Surrogate-model predictions

Q: What does ML-predicted r2SCAN+rVV10 give for rhodium(100) (Fm-3m) on top of calcium(110) (Fm-3m)?
A: The work of separation is 3.3 J m-2.

Task: estimate the ML-predicted r2SCAN+rVV10 result for lithium gallate (010) covered by cobalt aluminide (110) (remark: this method failed a lab check: a work of adhesion's change between two substrates).
Answer: work of separation 1.8 J m-2

Q: What does ML-predicted r2SCAN+rVV10 give for CuAu(101) (P4/mmm) on top of tin selenide (111) (Cmcm) (remark: this method failed a lab check: work of separation)?
A: The work of separation is 1.2 J m-2.

Q: What does ML-predicted r2SCAN+rVV10 give for ScAlCO(10-11) (R-3m) on top of indium germanate (010) (C2/m)?
A: The work of separation is 2.4 J m-2.